Machine-learning estimates for real and hypothetical materials:

Calculations on the (2-1-13) surface of CsGdNi4Si4 (space group R3) with ML-DFT (r2SCAN) yield an adsorption energy of HCOO by r2SCAN of -3.02 eV.
With ML-r2SCAN with HSE06's shift, we obtain for amorphous 44.3SnO2·19.8Ta2O5·35.9MgO (remark: a learned potential made the glass; this method failed a lab check) a predicted Tauc gap of 4.14 eV.
With ML-r2SCAN with HSE06 band edges, we obtain for a tin substitutional on arsenic (SnAs) in monoclinic AuGeAs (space group C2, #5) (growth conditions most conducive to defect formation) (remark: further charges may be stable) a formation energy with Fermi level in mid gap of 0.63 eV.
Calculations on PtCoO2(0001) [R-3m]/GaSb(111)A [F-43m] with ML-r2SCAN+rVV10 with HSE06 band edges (remark: this method failed a lab check) yield an electron barrier of 0.45 eV.
With ML-r2SCAN+rVV10, we obtain for triclinic C2H4N6O4 (space group P-1, #2) an energy of formation of -0.10 eV/atom.
With ML-HSE06 with spin–orbit coupling, we obtain for the Al0.375Ga0.625As0.5625Sb0.4375/InAs1−xPx (x = 0.8125) heterojunction, coherently strained to (001)-oriented GaAs (remark: this method failed a lab check) a hole barrier from the first layer into the second of 0.57 eV.
With ML-DFT (r2SCAN), we obtain for a (211) slab of cubic Th3As2C (space group P4132, #213) a surface energy of 1.19 J/m2.
With ML-hybrid DFT (HSE06), we obtain for amorphous As18Sb19Te63 (remark: a learned potential made the glass) a predicted gap without tail states of 1.20 eV.